A fitted model's guesses.

[ML-G0W0 with spin-orbit coupling] CuVS3 (copper vanadium sulfide) (No. 62): estimated energy band gap = 0.6 eV
[ML-HSE06 hybrid DFT] W3BBi (C2/m): estimated energy band gap = 0.0 eV
[ML-HSE06 hybrid DFT] TaMnFeSi (F-43m): estimated energy band gap = 1.4 eV
[ML-HSE06 hybrid DFT] C22H10N8PtS8 (P-1): estimated energy band gap = 0.8 eV